monoclinic CeS3 [P21/m, No. 11] by ML-r2SCAN+D4 -> Young's modulus 43.0 GPa
orthorhombic RbBiO2 [Cmcm, No. 63] by ML-r²SCAN -> ionic permittivity 7.4